Estimated by a model fitted to DFT

AgMg(110) in contact with V-terminated V2AlC(0001) was studied in ML-predicted r2SCAN+rVV10 (remark: this method has passed no lab check, and failed one on pairs that react), where its work of separation W_sep equals 3.31 J m⁻².
rhombohedral SrSn2As2(0001) on a monoclinic NbTe2(10-1) substrate was studied in ML-predicted r2SCAN+rVV10, where its work of separation W_sep equals 0.33 J m⁻².
P63/mmc Be(0001) on P63/mcm Zr5Si3(0001) was studied in ML-predicted r2SCAN+rVV10, where its work of separation W_sep equals 3.01 J m⁻².
Within ML-predicted r2SCAN+rVV10, tetragonal ZnF2(110) on a cubic CdS(110) substrate is found to have a work of separation W_sep of 0.41 J m⁻².
Within ML-predicted r2SCAN+rVV10, Ccce AuSn4(010) on F-43m InSb(100) (remark: this method failed a lab check: work of separation) is found to have a work of separation W_sep of 1.09 J m⁻².
Within ML-predicted r2SCAN+rVV10, cubic Laves phase LuIr2(110) on a tetragonal MnPd(110) substrate is found to have a work of separation W_sep of 3.83 J m⁻².
TaN(10-10) [P-6m2] on a 1:2 ordered perovskite Ba3MgNb2O9(10-12) substrate was studied in ML-predicted r2SCAN+rVV10 (remark: this method failed a lab check: work of separation), where its work of separation W_sep equals 1.26 J m⁻².
orthorhombic BaCl2(001) on an orthorhombic TlAgTe(100) substrate was studied in ML-predicted r2SCAN+rVV10, where its work of separation W_sep equals 0.52 J m⁻².
Within ML-predicted r2SCAN+rVV10, trigonal MgBr2(0001) on a rhombohedral RbSmSe2(10-14) substrate is found to have a work of separation W_sep of 0.22 J m⁻².
Within ML-predicted r2SCAN+rVV10, R-3m Sb2Te3(0001) on I-42m Zr3GeO8(001) is found to have a work of separation W_sep of 0.33 J m⁻².
Within ML-predicted r2SCAN+rVV10, Cu3Au-type NbIr3(111) on a palmierite-type Ba3V2O8(0001) substrate (remark: this method failed a lab check: work of separation) is found to have a work of separation W_sep of 1.02 J m⁻².
Within ML-predicted r2SCAN+rVV10, trigonal NiTe2(0001) on a hexagonal CrSb(10-10) substrate is found to have a work of separation W_sep of 0.68 J m⁻².